Machine-learning estimates, not calculations

molybdenum diphosphide (010)/zinc oxide (11-20) by ML-predicted r2SCAN+rVV10 (remark: this method failed a lab check: work of separation) -> work of separation 1.16 J/m²
zirconium trialuminide (001)/SRO(010) by ML-predicted r2SCAN+rVV10 -> work of separation 4.65 J/m²
titanium monoxide (001)/titanium aluminide (001) by ML-predicted r2SCAN+rVV10 -> work of separation 2.97 J/m²
FeNi3(110)/copper(100) by ML-predicted r2SCAN+rVV10 -> work of separation 4.01 J/m²
manganese arsenide (10-10)/AgYTe2(101) by ML-predicted r2SCAN+rVV10 (remark: this method failed a lab check: work of separation) -> work of separation 0.7 J/m²
SrSn2As2(0001)/platinum digermanide (110) by ML-predicted r2SCAN+rVV10 -> work of separation 0.66 J/m²
iron platinum (101)/titanium diantimonide (112) by ML-predicted r2SCAN+rVV10 -> work of separation 2.8 J/m²
lithium(111)/lutetium pyrosilicate (010) by ML-predicted r2SCAN+rVV10 (remark: this method failed a lab check: work of separation) -> work of separation 1.51 J/m²
NdCd(100)/Ga2AsP(001) [zincblende (100)] by ML-predicted r2SCAN+rVV10 (remark: this method failed a lab check: work of separation) -> work of separation 2.87 J/m²
AlTi4N3(0001)/magnesium silicide (110) by ML-predicted r2SCAN+rVV10 (remark: this method failed a lab check: work of separation) -> work of separation 2.88 J/m²
YIr2(110)/lithium iodide (110) by ML-predicted r2SCAN+rVV10 (remark: this method failed a lab check: work of separation) -> work of separation 1.12 J/m²
HfPdSn(100)/sodium iodide (100) by ML-predicted r2SCAN+rVV10 -> work of separation 0.96 J/m²